Approximate values from a learned model for possibly hypothetical materials (not first-principles results)

- a-Nb0.7Si0.3O2.35 on a SiGe substrate: ML-r2SCAN with hybrid band edges (remark: a learned potential made the glass; this method failed a lab check) conduction-band offset ΔEc (Nb0.7Si0.3O2.35 relative to SiGe) 0.62 eV
- a-Si0.7Be0.3O1.7 on a 4H-SiC substrate: ML-r2SCAN with hybrid band edges (remark: a learned potential made the glass; this method failed a lab check) conduction-band offset ΔEc (Si0.7Be0.3O1.7 relative to 4H-SiC) 2.80 eV
- a-Ta0.8Al0.2O2.3 on a GaN substrate: ML-r2SCAN with hybrid band edges (remark: a learned potential made the glass; this method failed a lab check) conduction-band offset ΔEc (Ta0.8Al0.2O2.3 relative to GaN) 1.46 eV
- a-Ge0.6Hf0.4O1.22N0.52 on a 4H-SiC substrate: ML-r2SCAN with hybrid band edges (remark: a learned potential made the glass; this method failed a lab check) conduction-band offset ΔEc (Ge0.6Hf0.4O1.22N0.52 relative to 4H-SiC) 0.21 eV
- a-Hf0.6Pr0.4O1.8 on a GaN substrate: ML-r2SCAN with hybrid band edges (remark: a learned potential made the glass; this method failed a lab check; 4f levels left out) conduction-band offset ΔEc (Hf0.6Pr0.4O1.8 relative to GaN) 1.78 eV
- amorphous Al0.7Er0.3O1.5 on 4H-SiC: ML-r2SCAN with hybrid band edges (remark: a learned potential made the glass; this method failed a lab check; 4f levels left out) conduction-band offset ΔEc (Al0.7Er0.3O1.5 relative to 4H-SiC) 0.83 eV
- amorphous Sr0.7Hf0.3O1.3 on 4H-SiC: ML-r2SCAN with hybrid band edges (remark: a learned potential made the glass; this method failed a lab check) conduction-band offset ΔEc (Sr0.7Hf0.3O1.3 relative to 4H-SiC) -0.20 eV
- amorphous Er0.7Ga0.3O0.91N0.39 on monolayer WSe2: ML-r2SCAN with hybrid band edges (remark: a learned potential made the glass; this method failed a lab check; 4f levels left out) conduction-band offset ΔEc (Er0.7Ga0.3O0.91N0.39 relative to WSe2) 1.83 eV
- amorphous La0.8Y0.2O1.29N0.14 on 4H-SiC: ML-r2SCAN with hybrid band edges (remark: a learned potential made the glass; this method failed a lab check) conduction-band offset ΔEc (La0.8Y0.2O1.29N0.14 relative to 4H-SiC) -0.05 eV
- a-Mg0.6Ta0.4O1.6 on a MoSe2 monolayer substrate: ML-r2SCAN with hybrid band edges (remark: a learned potential made the glass; this method failed a lab check) conduction-band offset ΔEc (Mg0.6Ta0.4O1.6 relative to MoSe2) 2.11 eV
- a-N0.7Si0.3O2.35 on a GaN substrate: ML-r2SCAN with hybrid band edges (remark: a learned potential made the glass; this method failed a lab check) conduction-band offset ΔEc (N0.7Si0.3O2.35 relative to GaN) 2.76 eV
- amorphous Ho0.6Si0.4O1.03N0.44 on InP: ML-r2SCAN with hybrid band edges (remark: a learned potential made the glass; this method failed a lab check; 4f levels left out) conduction-band offset ΔEc (Ho0.6Si0.4O1.03N0.44 relative to InP) 2.62 eV
- a-B0.5Si0.5O1.07N0.46 on a 4H-SiC substrate: ML-r2SCAN with hybrid band edges (remark: a learned potential made the glass; this method failed a lab check) conduction-band offset ΔEc (B0.5Si0.5O1.07N0.46 relative to 4H-SiC) 3.23 eV
- amorphous Ge0.9Zr0.1O2 on GaSb: ML-r2SCAN with hybrid band edges (remark: a learned potential made the glass; this method failed a lab check) conduction-band offset ΔEc (Ge0.9Zr0.1O2 relative to GaSb) 1.22 eV
- amorphous Si0.9Nb0.1O2.05 on SiGe: ML-r2SCAN with hybrid band edges (remark: a learned potential made the glass; this method failed a lab check) conduction-band offset ΔEc (Si0.9Nb0.1O2.05 relative to SiGe) 2.54 eV
- amorphous Al0.9Y0.1O1.5 on Ge: ML-r2SCAN with hybrid band edges (remark: a learned potential made the glass; this method failed a lab check) conduction-band offset ΔEc (Al0.9Y0.1O1.5 relative to Ge) 2.78 eV